Q: What does ML-r²SCAN give for Er2K2B2TeO10 (P2_1/c)?
A: The clamped-ion dielectric permittivity ε(∞) is 3.13.

Q: What does ML-r²SCAN give for PtNa2As2Se6 (P-1)?
A: The ε_elec from r2SCAN is 7.99.

Task: estimate the ML-r²SCAN result for Cd2Sr3As2Se2 (R-3m).
Answer: clamped-ion dielectric permittivity ε(∞) 7.39

Q: What does ML-r2SCAN and HSE06 give for the thallium gallium oxide Tl3Ga5O12 (Ia-3d)?
A: The clamped-ion dielectric permittivity ε(∞) is 4.44.

Q: What does ML-r2SCAN+U and HSE06 give for Al2Co3Ge3O12 (Ia-3d)?
A: The clamped-ion dielectric permittivity ε(∞) is 3.60.

Q: What does ML-r2SCAN+U and HSE06 give for LiNd2HO3 (Immm)?
A: The clamped-ion dielectric permittivity ε(∞) is 4.61.

Task: estimate the ML-r²SCAN result for WSrHoLiN4 (Pc).
Answer: ε_elec from r2SCAN 5.35

Q: What does ML-HSE06 give for the niobium vanadium oxide NbVO4 (C2/m)?
A: The clamped-ion dielectric permittivity ε(∞) is 4.51.